Estimated by a model fitted to DFT

Formula & Functional & Remark & Work of separation [J/m^2] \\
\hline
tetragonal CoSn$_2$ (101)/tetragonal Ba$_2$OTe (001) interface & ML-predicted r²SCAN+rVV10 & this method failed a lab check: work of separation & 0.43 \\